Estimates, from a fitted model

# ML-estimated energy of formation [eV/atom]; ML-estimated volume per atom [Å^3]; ML-estimated nanoindentation hardness [GPa]
Li₃Al = -0.10 17.6 1.13
Ho3MgXe3 = -0.68 33 1.65
CsCo3Cl7 = -1.31 25 1.38
RbCo = 0.25 39 0.69
Rb₂Nb₃Br₁₇ = -1.21 33 0.88
Ga7Se10 = -0.86 25 3.87
GeTiO4 = -2.60 10.1 11.1
OsN₃ = 0.45 10.6 15.6
H₈SO₈ = -1.14 9.4 0.75
Y₀.₈₅Ho₀.₁₅Si₁.₆₇ = -0.71 19.1 5.9
Na₃IO₅ = -1.34 13.4 1.96
SbPd₃ = -0.48 16.1 3.39
Zr₃Pb = -0.38 23 3.74
YbH₃ (ytterbium(III) hydride) = -0.51 9.4 4.09
AuIn = -0.25 21 1.39
Hf₃As₄ (I4̄3d) = -1.02 18.8 6.7
Er₂Fe₆Ag₂Sn₅ = -0.21 18.0 4.03
TbZn₁₂ = -0.22 15.7 3.94
MoPdF₆ = -2.20 14.1 3.39
Ca5As8 = -0.93 25 3.83
AlSb₈Te₆Se = -0.20 30 0.98
Ta₂NiCl₁₂ (P1̄) = -1.39 25 1.43
C₂Se₂N₂Cl = 0.39 19.7 1.20
PtBr₄ (platinic bromide) = -0.36 28 1.09
Si₃C₄S₁₂ = -0.22 24 1.51
Hf3N (P6322) = -1.07 17.2 8.3
AgBO₂ (silver metaborate) = -1.70 11.8 4.35
BeFe = -0.18 9.4 4.91
C₄I₆O (P6₃mc) = 0.19 31 1.48
Cu₂PtEuSe₄ = -0.78 22 1.91
LaCl₂ (lanthanum(II) chloride) = -2.46 28 1.54
Ti₄Si = -0.43 16.3 10.4